Q: What does ML-HSE06 hybrid DFT give for In₂IrO₆ (P4₂/mnm)?
A: The ε_inf is 7.1.

Task: estimate the ML-HSE06 hybrid DFT result for Ge₂TeS₆ (Cc).
Answer: ε_inf 6.0

Q: What does ML-r2SCAN meta-GGA give for MgZn₂P₂ (P4₂/nmc)?
A: The optical dielectric constant calculated with r2SCAN is 10.

Task: estimate the ML-HSE06, on the structure from r²SCAN+U result for Nb2AlCrO9 (C2).
Answer: ε_inf 5.2

Q: What does ML-r²SCAN and r²SCAN+rVV10 give for Cd₂TeS (R3m)?
A: The ε_inf is 6.9.

Q: What does ML-r²SCAN and HSE06 give for LiAg3Pt2O6 (C2/m)?
A: The ε_inf is 6.4.

Q: What does ML-r2SCAN meta-GGA give for MgB2O6 (P6/m)?
A: The optical dielectric constant calculated with r2SCAN is 2.6.

Task: estimate the ML-r²SCAN and r²SCAN+rVV10 result for HgCdTe₂ (P4̄m2).
Answer: ε_inf 11

Task: estimate the ML-HSE06 hybrid DFT result for Al5Fe5O9F11 (P1).
Answer: ε_inf 3.2

Q: What does ML-r2SCAN meta-GGA give for Y₂TeS₂ (C2)?
A: The optical dielectric constant calculated with r2SCAN is 6.6.

Q: What does ML-HSE06, on the structure from r²SCAN give for Ba₂YWO₆ (C2/m)?
A: The ε_inf is 4.6.

Q: What does ML-HSE06 hybrid DFT give for SrTe₃P₆Pt₃S₂₄ (Pmmm)?
A: The ε_inf is 5.7.